Surrogate-model predictions

{"compound": "Be (0001) (P6₃/mmc)/TiIr₃ (110) (Pm3̄m) junction", "method": "surrogate r2SCAN+rVV10", "work of separation [J/m²]": 5.21}
{"compound": "BaWO₄ (101) (I4₁/a)/KrF₂ (101) (I4/mmm) junction", "method": "surrogate r2SCAN+rVV10", "work of separation [J/m²]": 0.25}
{"compound": "Ti₃Al (101̄0) (P6₃/mmc)/NiAl (111) (Pm3̄m) junction", "method": "surrogate r2SCAN+rVV10", "work of separation [J/m²]": 4.13}
{"compound": "Pm (0001) (P6₃/mmc)/Mo₂C (101) (Pbcn) junction", "method": "surrogate r2SCAN+rVV10", "work of separation [J/m²]": 3.68}
{"compound": "P4/mmm CuAu(110) on I-43d Cu15Si4(110)", "method": "surrogate r2SCAN+rVV10", "work of separation [J/m²]": 2.9}
{"compound": "Zr₂InN (101̄0) (P6₃/mmc)/PdCoO₂ (011̄2) (R3̄m) junction", "method": "surrogate r2SCAN+rVV10", "work of separation [J/m²]": 2.25}
{"compound": "WN (101̄2) (P6̄m2)/TaO₂ (100) (P4₂/mnm) junction", "method": "surrogate r2SCAN+rVV10", "work of separation [J/m²]": 2.24}
{"compound": "ScPt₃ (111) (Pm3̄m)/FeNi₃ (111) (Pm3̄m) junction", "method": "surrogate r2SCAN+rVV10", "work of separation [J/m²]": 3.88}